According to ML-r²SCAN with HSE06 band edges, Sr on Ag's site in Y2AgCuO4 (C2/m) (in the growth that favours it most) (remark: further charges may be stable) has a formation energy with Fermi level in mid gap of 2.62 eV. At the ML-DFT (r2SCAN) level, amorphous Hf0.63Nb0.37O2.19 (remark: a learned potential made the glass) shows a static dielectric constant of 20.3. At the ML-r²SCAN+rVV10 with HSE06 band edges level, the MgCO3(10−14)/Pb(001) interface shows an electron barrier of 2.44 eV. According to ML-hybrid DFT (HSE06), barium molybdenum oxide (Ba2MoO4) (Pbca, no. 61) has a static dielectric constant of 21.7.